Neural-network predictions for known or invented materials (not simulated directly)

We ran ML-DFT-r2SCAN on a (001)-oriented surface of orthorhombic NdRhO3 (space group Pnma) and found that its energy of filled surface states above the top of the valence band is 0.134 eV. We ran ML-r2SCAN+U on a (112)-oriented surface of tetragonal SrScCrO4 (space group I4mm) and found that its energy of filled surface states above the top of the valence band is 0.303 eV. We ran ML-DFT-r2SCAN on the (01-12) surface of ZnTiF6 (space group R-3) and found that its energy of filled surface states above the top of the valence band is 0.283 eV. We ran ML-DFT-r2SCAN on a (100)-oriented surface of monoclinic SrSi(PO4)2 (space group C2/m) and found that its energy of filled surface states above the top of the valence band is 1.31 eV. When a (100)-oriented surface of tetragonal Sr4Sn3O10 (space group I4/mmm) is calculated with ML-DFT-r2SCAN, the energy of filled surface states above the top of the valence band is 0.383 eV. We ran ML-DFT-r2SCAN on the (101) surface of K3MnH5 (space group I4/mcm) and found that its energy of filled surface states above the top of the valence band is 0.64 eV. We ran ML-DFT-r2SCAN on a (001)-oriented surface of orthorhombic Ga2TiO5 (space group Pnma) and found that its energy of filled surface states above the top of the valence band is 0.416 eV. When a (010)-oriented surface of orthorhombic RbBaZrF7 (space group Cmcm) is calculated with ML-DFT-r2SCAN, the energy of filled surface states above the top of the valence band is 0.194 eV. When a (10-1)-oriented surface of monoclinic CsSbTe2 (space group P21/c) is calculated with ML-r2SCAN+rVV10, the energy of filled surface states above the top of the valence band is 0.121 eV. We ran ML-DFT-r2SCAN on a (10-1)-oriented surface of monoclinic Sr2LuVO6 (space group P21/c) and found that its energy of filled surface states above the top of the valence band is 0.354 eV. When a (01-12)-oriented surface of rhombohedral SrZrF6 (space group R-3m) is calculated with ML-DFT-r2SCAN, the energy of filled surface states above the top of the valence band is 0.281 eV. When the (001) surface of LaCoO3 (space group Pnma) is calculated with ML-r2SCAN+U, the energy of filled surface states above the top of the valence band is 0.177 eV.